Surrogate-model predictions for materials that may not exist (not calculations)

ML-r2SCAN+rVV10 run on Tl2Pt3HfS6 (space group R-3m, rhombohedral), (0001) surface finished: ionisation energy = 4.74 eV
ML-DFT (r2SCAN) run on CsAlCl4 (space group P21/c, monoclinic), (010) surface finished: ionisation energy = 7.77 eV
ML-r2SCAN+rVV10 run on Pb2AcCl2F5 (space group P63/mmc, hexagonal), (10-15) surface finished: ionisation energy = 7.04 eV
ML-r2SCAN+rVV10 run on La2AlWN5 (space group P-1, triclinic), (010) surface finished: ionisation energy = 4.86 eV